{"compound": "Cs2Ag2NpSe4", "space_group": "C2/m", "method": "ML-r²SCAN and r²SCAN+rVV10", "electronic dielectric constant": 6.37}